Calculated results with some random noise added

[approximate HSE06] bixbyite Sc2O3, V_O-V_O complex: binding energy (positive if they attract) (v_O(+2) + v_O(+2) → v_O–v_O(+4)) = -0.54 eV
[approximate HSE06] β-Ga2O3 in C2/m, nearest-neighbour pair of the C-on-O substitution and one Ga atom in an interstitial position: +3/+1 transition level relative to the CBM (downward) = 2.63 eV
[approximate HSE06] α-Al2O3, 0 state of Pd_int: activation energy for migration (within the (0 0 1) plane) = 1.66 eV
[approximate HSE06] bulk hexagonal BN, Mg substituting for B beside Be replacing a B atom (remark: Be_B–Mg_B(-1) has rearranged away from the named sites; Be_B–Mg_B(-2) has rearranged away from the named sites): transition level above valence band (-1/-2) = 2.79 eV